Estimates, from a fitted model

Just to confirm, the room-temperature ML-estimated formation enthalpy of IFe2 is -0.06 eV per atom.

Actually the ML-estimated enthalpy of formation of Tb2NbSe2Cl7 is -1.99 eV/atom.

Correction: the ML-estimated heat of formation of Y2Ge [No. 140] is -0.74 eV/atom.

We take the ML-estimated formation enthalpy of AgTe3IO2F20 to be -1.87 eV/atom.